{"compound": "rhombohedral Mo1 O6 Y3", "space_group": "No. 148", "method": "ML-HSE06 hybrid DFT", "electronic dielectric constant": 4.0}
{"compound": "interface of Sn0.03125Ge0.96875 with Sn0.09375Ge0.90625 (substrate: Ge(001))", "method": "ML-HSE06 + SOC", "remark": "this method failed a lab check", "valence band lineup (Ge0.96875Sn0.03125 measured from Ge0.90625Sn0.09375) [eV]": -0.1}
{"compound": "tetragonal Ge1 Mn4 Se2", "space_group": "No. 139", "method": "ML-r²SCANh", "static dielectric constant κ": 13}
{"compound": "tetragonal Ca1 Ga2 Ge1 P4", "space_group": "No. 82", "method": "ML-r²SCAN+rVV10", "estimated band gap Eg [eV]": 1.0}
{"compound": "a-Ge0.27Sb0.06Se0.67", "method": "ML-HSE06 hybrid DFT", "remark": "a learned potential made the glass", "estimated Eg (without band tails) [eV]": 2.3}
{"compound": "Hf3Ge3Bi2SbAs", "space_group": "P1", "method": "ML-r2SCAN meta-GGA", "ħω_p [eV]": 3.2}
{"compound": "Hf4TaC5", "space_group": "I4/m", "system": "(120) surface", "method": "ML-r2SCAN meta-GGA", "E_vac − EF [eV]": 3.6}
{"compound": "cubic O6 Pb2 Sb1 Y1", "space_group": "No. 225", "method": "ML-HSE06 hybrid DFT", "estimated band gap Eg [eV]": 3.9}
{"compound": "hexagonal Ag1 P1 Sr1", "space_group": "No. 194", "method": "ML-r²SCAN+rVV10, without spin-orbit coupling, over all directions", "electron band mass [m0]": 0.4}
{"compound": "triclinic C10H9AuN2O8", "space_group": "No. 2", "method": "ML-r²SCAN+rVV10", "estimated band gap Eg [eV]": 2.3}
{"compound": "Sr5Bi5Au5Se6S9", "space_group": "Cmcm", "method": "ML-r2SCAN meta-GGA", "electron band mass [m0]": 0.3}
{"compound": "Ca2Pt3O8(0001) on TiO2(100) (P42/mnm)", "method": "ML-r²SCAN+rVV10 with HSE06 band edges", "valence band lineup (Ca2Pt3O8 measured from TiO2) [eV]": 2.0}
{"compound": "a-Si-C-B-H (29 at.% C, 15 at.% B and 12 at.% H, balance Si, 1.778 g/cm3)", "method": "ML-r²SCAN+rVV10", "remark": "a learned potential made the glass", "modulus of elasticity [GPa]": 84}
{"compound": "yavapaiite-type BaTi(PO4)2", "system": "neutral barium vacancy, Ba-rich chemical potentials", "method": "ML-r2SCAN meta-GGA", "defect formation energy [eV]": 12.0}
{"compound": "ScNi on InP(001)", "method": "ML-r2SCAN meta-GGA", "γ_int [J m⁻²]": -1.0}
{"compound": "tetragonal Ca1 Cd1 Se2", "space_group": "No. 115", "system": "migration of the selenium interstitial, path: the easiest", "method": "ML-r²SCAN+rVV10 on a learned potential's paths", "barrier height for migration [eV]": 0.4}
{"compound": "amorphous Ge52S37Se11", "method": "ML-r²SCAN with HSE06's shift", "remark": "a learned potential made the glass; this method failed a lab check", "estimated optical gap E_opt from Tauc extrapolation [eV]": 0.8}
{"compound": "interface of β-Y0.25Al0.75GaO3 with β-Ga0.75Al1.25O3 (substrate: β-AlGaO3(−201))", "method": "an ML model of a dielectric-dependent hybrid + SOC", "remark": "this method failed a lab check", "conduction band lineup (β-Al1.25Ga0.75O3 measured from β-Al0.75Y0.25GaO3) [eV]": 0.2}
{"compound": "rhombohedral Al4 Au1 Gd1 Ge2", "space_group": "No. 166", "method": "ML-r2SCAN meta-GGA", "compression modulus [GPa]": 89}
{"compound": "SrHgTe2", "space_group": "R-3m", "method": "ML-r²SCAN+rVV10", "ΔEf [eV per atom]": -1.0}
{"compound": "monoclinic Cs2 N5 O15 Pt1 (001)", "space_group": "No. 5", "system": "from the bulk band edges", "method": "ML-HSE06 hybrid DFT", "ionization potential (IP) [eV]": 7.1}
{"compound": "orthorhombic Al2 B2 Fe3 (131)", "space_group": "No. 65", "method": "ML-r2SCAN meta-GGA", "surface energy σ [J m⁻²]": 2.0}
{"compound": "triclinic C10H9ClO3", "space_group": "No. 2", "method": "ML-r²SCAN+rVV10", "compression modulus [GPa]": 13}
{"compound": "amorphous Nb96H4 at 2.949 g/cm³", "method": "ML-r²SCAN+rVV10", "remark": "a learned potential made the glass", "formation energy [eV per atom]": 0.3}
{"compound": "cubic Ag3 S4 V1", "space_group": "No. 215", "method": "ML-r²SCAN+rVV10", "effective mass of holes [m0]": 0.8}
{"compound": "TaN(10-10) (P-62m)/body-centered cubic W(111) interface", "method": "ML-r²SCAN+rVV10", "remark": "this method failed a lab check", "interfacial work of separation [J m⁻²]": 5.1}
{"compound": "Au3Zn on AlGaN2(000-1)", "method": "ML-r²SCAN with HSE06 band edges", "remark": "this method failed a lab check", "Schottky barrier Φn [eV]": 2.7}
{"compound": "tetragonal Hf4 In3 Nb1", "space_group": "No. 123", "method": "ML-r2SCAN meta-GGA", "estimated band gap Eg [eV]": 0.0}
{"compound": "rhombohedral Fe6 Mn1 Ru8 Sc1", "space_group": "No. 166", "method": "ML-r2SCAN meta-GGA", "modulus of elasticity in shear [GPa]": 104}
{"compound": "monoclinic Au5 Cu1 Se3 (001)", "space_group": "No. 11", "method": "ML-r2SCAN meta-GGA", "E_vac − EF [eV]": 5.3}
{"compound": "orthorhombic selenium trioxide", "space_group": "No. 62", "system": "at a temperature of 300 K", "method": "ML-r2SCAN meta-GGA", "κL (isotopically pure) [W/(m K)]": 10}
{"compound": "monoclinic Cr4 Pb7 Se13", "space_group": "No. 12", "method": "ML-r2SCAN meta-GGA", "ΔEf [eV per atom]": -0.7}